| compound | symmetry | system | theory | median mean free path of heat carriers [nm] |
|---|---|---|---|---|
| Ba2CuWO6 | C2/m | at 300 K | ML-r2SCAN+U | 12.1 |